amorphous Mg0.73Y0.27OxNy (N/(N+O) = 0.32) by ML-r2SCAN (remark: a learned potential made the glass) → estimated electronic band gap taking tail states into account 2.27 eV
Cu2CdSnS4 in I-42m, No. 121, (001) surface by ML-r2SCAN+rVV10 → ionization potential (IP) 5.16 eV
ZrOs on β-Ga2O3(001) by ML-r2SCAN → energy per unit interface area -1.21 J/m²
tetragonal SnO(001)/rhombohedral RbHoO2(10-14) stack, fit 2 by ML-r2SCAN+rVV10 with HSE06 band edges (remark: 4f levels left out) → VBM of SnO relative to RbHoO2 1.03 eV